Machine-learning estimates, not calculations

| Formula | Theory | Remark | Result |
|---|---|---|---|
| Pnma PdGe(011) on Pnma MoO3(100) | surrogate r²SCAN+rVV10 | this method failed a lab check: work of separation | work of interfacial separation 0.7 J m⁻² |
| hexagonal Ta2AlC(0001) grown on grossite calcium dialuminate (100) | surrogate r²SCAN+rVV10 | this method failed a lab check: work of separation | work of interfacial separation 2.1 J m⁻² |
| face-centered cubic nickel(100) grown on cubic niobium-germanium(111) | surrogate r²SCAN+rVV10 | - | work of interfacial separation 3.8 J m⁻² |
| RuAl(110) on Ta-ended Ta2B(001) (CuAl2 structure) | surrogate r²SCAN+rVV10 | this method has passed no lab check, and failed one on pairs that react | work of separation (WoS) 5 J m⁻² |
| hexagonal Ru7B3(11-20) grown on cubic Li2AgSb(110) | surrogate r²SCAN+rVV10 | this method failed a lab check: work of separation | work of interfacial separation 2.7 J m⁻² |
| B2 PrHg(110) grown on orthorhombic Y4C5(010) | surrogate r²SCAN+rVV10 | - | work of interfacial separation 2.1 J m⁻² |
| NaCl-type thorium monoselenide (100) grown on orthorhombic La4O4Se3(100) | surrogate r²SCAN+rVV10 | this method failed a lab check: work of separation | work of interfacial separation 1.2 J m⁻² |
| hexagonal close-packed osmium(10-11) grown on MAX-phase Zr2InN(0001) | surrogate r²SCAN+rVV10 | - | work of interfacial separation 5.7 J m⁻² |
| fcc copper(100) grown on tetragonal Sr4P2O(110) | surrogate r²SCAN+rVV10 | this method failed a lab check: work of separation | work of interfacial separation 1 J m⁻² |
| P4/mbm V3B2(100) on P63/mmc Mg(10-10) | surrogate r²SCAN+rVV10 | - | work of interfacial separation 2.6 J m⁻² |
| orthorhombic SrSn(001) grown on cubic scandium monosulfide (100) | surrogate r²SCAN+rVV10 | - | work of interfacial separation 0.7 J m⁻² |
| P4/nmm TaMoN(001) on Fm-3m HfN(100) | surrogate r²SCAN+rVV10 | - | work of interfacial separation 4 J m⁻² |
| orthorhombic perovskite SRO(100) grown on tetragonal NbPd3(001) | surrogate r²SCAN+rVV10 | - | work of interfacial separation 3.4 J m⁻² |
| rhombohedral cadmium chloride (0001) grown on cubic lithium telluride (111) | surrogate r²SCAN+rVV10 | - | work of interfacial separation 0.2 J m⁻² |
| B2 TbZn(111) grown on hexagonal hafnium(0001) | surrogate r²SCAN+rVV10 | - | work of interfacial separation 2.9 J m⁻² |
| trigonal silica(01-11) grown on cubic aluminum phosphide (111)A | surrogate r²SCAN+rVV10 | - | work of interfacial separation 1.8 J m⁻² |
| TiAl3-type NbGa3(001) grown on orthorhombic cobalt sulfarsenide (010) | surrogate r²SCAN+rVV10 | this method failed a lab check: work of separation | work of interfacial separation 2.2 J m⁻² |
| tetragonal yttrium disilicide (001) grown on tetragonal dinickel boride (101) | surrogate r²SCAN+rVV10 | - | work of interfacial separation 4.2 J m⁻² |
| tetragonal Zr2Ni(110) grown on fluorite-type PtIn2(110) | surrogate r²SCAN+rVV10 | - | work of interfacial separation 2.9 J m⁻² |
| orthorhombic SrSn(010) grown on Nowotny–Juza lithium zinc nitride (110) | surrogate r²SCAN+rVV10 | this method failed a lab check: work of separation | work of interfacial separation 1.1 J m⁻² |
| tetragonal PdHg(111) grown on silicon carbide (100) (F-43m) | surrogate r²SCAN+rVV10 | this method failed a lab check: work of separation | work of interfacial separation 3.8 J m⁻² |
| rock salt-type tantalum nitride (001) covered by CuPd(110) | surrogate r²SCAN+rVV10 | this method has passed no lab check, and failed one on pairs that react | work of separation (WoS) 3 J m⁻² |
| monoclinic tantalum diarsenide (20-1) grown on rhombohedral strontium nitride bromide (0001) | surrogate r²SCAN+rVV10 | this method failed a lab check: work of separation | work of interfacial separation 0.3 J m⁻² |
| tantalum nitride (10-11) (P-6m2) grown on Nowotny–Juza lithium zinc nitride (110) | surrogate r²SCAN+rVV10 | this method failed a lab check: work of separation | work of interfacial separation 3.5 J m⁻² |